Formula, Theory, Remark, Young modulus [GPa]
a-Si0.39S0.34Te0.27, ML-r²SCAN+rVV10, a learned potential made the glass, 18.4
amorphous Si75Ge21Y4 oxynitride with 30% N, ML-r²SCAN+rVV10, a learned potential made the glass, 105
amorphous As46Ge24S30, ML-r²SCAN+rVV10, a learned potential made the glass, 29.9
a-Si0.92Mg0.08Ox, ML-r²SCAN+rVV10, a learned potential made the glass, 71
amorphous Hf61Ta21Al11Zr7 oxide, ML-r²SCAN+rVV10, a learned potential made the glass, 138
a-Hf0.72Sc0.28O1.86, ML-r²SCAN+rVV10, a learned potential made the glass, 147
amorphous W0.43Ir0.33B0.24 alloy, ML-r²SCAN, a learned potential made the glass; the modulus is about 15% above a fully relaxed glass's, 229
a-Zn0.73Sn0.19W0.08O1.35, ML-r²SCAN+rVV10, a learned potential made the glass, 97
a-B0.65Si0.19Y0.16O1.59, ML-r²SCAN+rVV10, a learned potential made the glass, 55
amorphous Ba83La9Sc8 oxide, ML-r²SCAN+rVV10, a learned potential made the glass, 41.1
amorphous Zr63N26H11 at 2.555 g/cm³, ML-r²SCAN+rVV10, a learned potential made the glass, 152
a-Ta0.62N0.22H0.08O0.08 (1.530 g/cm3), ML-r²SCAN+rVV10, a learned potential made the glass, 154